Values estimated by a neural network for known or invented materials (not simulated directly):

formula & space group & system & functional & remark & result \\
\hline
Ba2Y7SnAu7O14 & P21 & (10-2) surface & ML-r2SCAN & - & adsorption energy of O by r2SCAN 1.09 eV \\
orthorhombic K$_2$Pd$_3$S$_4$ & No. 70 & at 300 kelvin & ML-r2SCAN & - & isotopically pure lattice thermal conductivity 1.52 W/(m K) \\
interface of La$_{0.5}$Bi$_{0.5}$Ga$_{0.75}$Sc$_{0.25}$O$_3$ with BaZrO$_3$, pseudomorphic on SrZr$_{0.75}$Hf$_{0.25}$O$_3$(001) & - & - & an ML model of a dielectric-dependent hybrid + SOC & this method failed a lab check & electron barrier from the first layer into the second 0.55 eV \\
amorphous HfO$_2$–CoCa interface & - & - & ML-r2SCAN & a learned potential made the glass; this method failed a lab check & effective work function 3.25 eV \\
CeSeF & Pnma & (100) surface, from the bulk band edges & ML-r2SCAN+rVV10 & - & ionization potential 4.68 eV \\
a-SiO$_2$/a-HfO$_2$ interface with Bi–Li oxide interlayer (cation ratio 75:25) & - & - & ML-r2SCAN & a learned potential made the glass; this method failed a lab check; the HfO2 is largely crystalline & threshold shift -0.865 V \\
monoclinic Ta$_4$V$_2$Ga$_3$C$_3$ & No. 15 & neutral vacant Ga site (Va$_{Ga}$), Ga-rich & ML-r2SCAN & - & defect formation energy 2.13 eV \\
Na(110) on ZrO2(101) (tetragonal zirconia structure) & - & - & ML-r2SCAN+rVV10 with HSE06 band edges & - & electron barrier 0.57 eV \\